Estimates for ideal, clean interfaces

Task: estimate the estimated r2SCAN+rVV10 result for monoclinic NbSb₂ (101̄) deposited on tetragonal LaSF (001) (remark: this method failed a lab check: work of separation).
Answer: work of separation 0.3 J/m²

Task: estimate the estimated r2SCAN+rVV10 result for tetragonal MnGa (001) deposited on tetragonal IrO₂ (110).
Answer: work of separation 4.2 J/m²

Task: estimate the estimated r2SCAN+rVV10 result for P4/mmm FePt(001) on Pm-3m FeNi3(111).
Answer: work of separation 4.6 J/m²

Task: estimate the estimated r2SCAN+rVV10 result for P-3m1 La2O3(0001) on R-3m GeSb2Te4(0001).
Answer: work of separation 0.3 J/m²

Q: What does estimated r2SCAN+rVV10 give for cubic HoS (100) deposited on tetragonal Hf₅Te₄ (110)?
A: The work of separation is 1.1 J/m².

Task: estimate the estimated r2SCAN+rVV10 result for hexagonal Hf (101̄0) deposited on tetragonal Zr₉S₂ (001).
Answer: work of separation 3.7 J/m²

Task: estimate the estimated r2SCAN+rVV10 result for tetragonal Ga₂Te₅ (121) deposited on orthorhombic SiSe₂ (010).
Answer: work of separation 0.2 J/m²

Q: What does estimated r2SCAN+rVV10 give for cubic In₂O₃ (110) deposited on rhombohedral Ba₂BiSbO₆ (101̄4)?
A: The work of separation is 1.2 J/m².

Q: What does estimated r2SCAN+rVV10 give for tetragonal CoPt (001) deposited on tetragonal Mn₂Au (001)?
A: The work of separation is 4.4 J/m².

Q: What does estimated r2SCAN+rVV10 give for trigonal HfTe₂ (0001) deposited on hexagonal SrAs (101̄0) (remark: this method failed a lab check: work of separation)?
A: The work of separation is 0.6 J/m².

Q: What does estimated r2SCAN+rVV10 give for cubic Co₂MnAl (111) deposited on trigonal MgCl₂ (0001) (remark: this method failed a lab check: work of separation)?
A: The work of separation is 0.3 J/m².

Task: estimate the estimated r2SCAN+rVV10 result for cubic VTc (111) deposited on tetragonal Mo₂N (001).
Answer: work of separation 4.2 J/m²

Q: What does estimated r2SCAN+rVV10 give for hexagonal Ni₃N (0001) deposited on cubic Nb (110)?
A: The work of separation is 5.4 J/m².

Q: What does estimated r2SCAN+rVV10 give for hexagonal NiSb (101̄0) deposited on tetragonal Mo₅Si₃ (100)?
A: The work of separation is 2.6 J/m².

Task: estimate the estimated r2SCAN+rVV10 result for Pm-3m CuAu3(110) on R-3m Ba3As2O8(0001) (remark: this method failed a lab check: work of separation).
Answer: work of separation 0.7 J/m²

Q: What does estimated r2SCAN+rVV10 give for P6/mmm YCu5(0001) on Pm-3m YbPd(111)?
A: The work of separation is 3.3 J/m².

Task: estimate the estimated r2SCAN+rVV10 result for hexagonal TaSi₂ (0001) deposited on orthorhombic BiTaO₄ (010) (remark: this method failed a lab check: work of separation).
Answer: work of separation 1.1 J/m²

Q: What does estimated r2SCAN+rVV10 give for cubic FeSi (100) deposited on rhombohedral BaNiF₆ (112̄0)?
A: The work of separation is 2.6 J/m².

Task: estimate the estimated r2SCAN+rVV10 result for tetragonal Nb₅Se₄ (110) deposited on cubic Ni₃Si (110).
Answer: work of separation 2.5 J/m²

Q: What does estimated r2SCAN+rVV10 give for trigonal TiTe₂ (0001) deposited on cubic YMg (110)?
A: The work of separation is 1.6 J/m².

Task: estimate the estimated r2SCAN+rVV10 result for WB (112) with a K (110) overlayer (remark: this method has passed no lab check, and failed one on pairs that react).
Answer: work of separation 1.2 J/m²

Task: estimate the estimated r2SCAN+rVV10 result for RhSi (110) with a Na (110) overlayer (remark: this method has passed no lab check, and failed one on pairs that react).
Answer: work of separation 1.6 J/m²

Task: estimate the estimated r2SCAN+rVV10 result for hexagonal Tc (101̄0) deposited on cubic ErMg (100).
Answer: work of separation 3.4 J/m²

Q: What does estimated r2SCAN+rVV10 give for P4/nmm BaZrN2(001) on F-43m CdSe(110)?
A: The work of separation is 0.8 J/m².

Task: estimate the estimated r2SCAN+rVV10 result for cubic Sc₃InN (111) deposited on orthorhombic Cu₃Sn (100).
Answer: work of separation 2.6 J/m²

Task: estimate the estimated r2SCAN+rVV10 result for orthorhombic KO (110) deposited on cubic KH (110).
Answer: work of separation 0.4 J/m²

Task: estimate the estimated r2SCAN+rVV10 result for Al(001) on SrO(001) (rock salt structure) (remark: this method failed a lab check: a work of adhesion's change between two substrates).
Answer: work of separation 1 J/m²

Task: estimate the estimated r2SCAN+rVV10 result for Pm-3n Mo3Si(110) on Pnma SrZrO3(001) (remark: this method failed a lab check: work of separation).
Answer: work of separation 2.1 J/m²

Q: What does estimated r2SCAN+rVV10 give for cubic SrMg (111) deposited on cubic CaF₂ (111) (remark: this method failed a lab check: work of separation)?
A: The work of separation is 0.6 J/m².

Task: estimate the estimated r2SCAN+rVV10 result for Fm-3m Ir(111) on Im-3m Ta(110).
Answer: work of separation 6.3 J/m²

Q: What does estimated r2SCAN+rVV10 give for P41212 Ti5Si4(100) on Cmcm BaZnOS(110) (remark: this method failed a lab check: work of separation)?
A: The work of separation is 2.7 J/m².

Task: estimate the estimated r2SCAN+rVV10 result for hexagonal TaS₂ (0001) deposited on hexagonal Nb₄AlC₃ (0001).
Answer: work of separation 2.9 J/m²